# Learned estimates of DFT results for real and hypothetical materials (not first-principles results)

We ran ML-HSE06+SOC on the interface of Sn0.125Ge0.875 with Sn0.03125Ge0.96875 on a (001) Si substrate (remark: this method failed a lab check) and found that its ΔE_v (Ge0.875Sn0.125 relative to Ge0.96875Sn0.03125) is 0.19 eV. When the V(110)–CaWO4(001) interface is calculated with ML-r2SCAN+rVV10 with HSE06 band edges, the barrier height Φ_Bn is 1.13 eV. When LaCuGeF5 (P-1) is calculated with ML-HSE06, the ε_inf is 3.08. When GaHf2O4 (P21/m) is calculated with ML-r2SCAN, the shear modulus is 45.3 GPa. We ran ML-r2SCAN+rVV10 on Be2Al4SiGeSb8 (P1) and found that its estimated VBM–CBM gap is 0.57 eV. When a (010) slab of RuS3Ti (P21/c, #14) is calculated with ML-r2SCAN+D4, the surface energy γ is 0.77 J m⁻². We ran ML-r2SCAN on HLi4Si2 (C2/m, #12) and found that its unscreened plasma frequency is 3.52 eV. We ran ML-r2SCAN on FeNpO4 (C2/c, #15) (remark: without LO-TO splitting) and found that its ω_max(Γ) is 699 cm-1. We ran ML-HSE06 on Mg2RhO2(BO3) (I-4m2) and found that its estimated VBM–CBM gap is 3.15 eV. When Ba2Ca3O14Si4 (Imm2, #44) is calculated with ML-r2SCAN+U (remark: without LO-TO splitting), the ω_max(Γ) is 1091 cm-1. When amorphous As–Sb–Te–Se (18 at.% As, 15 at.% Sb, 55 at.% Te and 12 at.% Se) is calculated with ML-r2SCAN+D3 (remark: a learned potential made the glass), the estimated E_gap (excl. tail states) is 1.00 eV. When CGe2MnNi2 (Cm, #8) is calculated with ML-r2SCAN, the room-temperature resistivity is 49 μΩ cm. We ran ML-r2SCAN on amorphous ZnGaInZrOx (Zn:Ga:In:Zr = 56:21:13:10) (remark: a learned potential made the glass) and found that its static dielectric constant ε_0 is 14.3. When amorphous silicon titanium hafnium oxide (Si0.66Ti0.31Hf0.03O2) is calculated with ML-r2SCAN with HSE06's shift (remark: a learned potential made the glass; this method failed a lab check), the estimated Tauc gap energy E_T is 4.76 eV. When a (01-1) slab of Ca5Mn3O24Ti5Y3 (P1, #1) (from the bulk band edges) is calculated with ML-r2SCAN+U, the E_vac − E_VBM is 5.06 eV. We ran ML-r2SCAN on AsCsCu2O4 (I-42d, #122) (remark: without LO-TO splitting) and found that its ω_max(Γ) is 824 cm-1.